# Learned estimates of DFT results for possibly hypothetical materials

- Pt3Sn (111) coating on Zr-terminated orthorhombic perovskite-structured SrZrO3 (010): ML-r2SCAN+rVV10 with HSE06 band edges Ec − EF at the interface 2.65 eV
- alpha-Ta, Ti in dilute solid solution: ML-DFT (r2SCAN) solution energy relative to the elemental solute 0.30 eV